Q: What does ML-r²SCAN+rVV10 give for Na$_{2}$HfTiAg$_{6}$Se$_{8}$ (P2$_{1}$2$_{1}$2$_{1}$) (absolute temperature 300 K)?
A: The k$_{L}$ (no isotope scattering) is 0.289 W/(m K).

Q: What does ML-r2SCAN give for Sr$_{6}$Al$_{5}$TlSiO$_{16}$ (Amm2)?
A: The formation energy per atom is -3.14 eV/atom.